Values estimated by a neural network for materials that may not exist:

According to ML-HSE06 + SOC, the In0.1875Ga0.8125As0.3125Sb0.6875–AlSb0.3125As0.6875 heterointerface (substrate: GaSb(001)) (remark: this method failed a lab check) has a ΔE_v (In0.1875Ga0.8125As0.3125Sb0.6875 relative to AlAs0.6875Sb0.3125) of 0.50 eV. At the ML-r²SCAN+D3 level, a-Sb15Si28Se57 (remark: a learned potential made the glass) shows an estimated gap without tail states of 1.90 eV.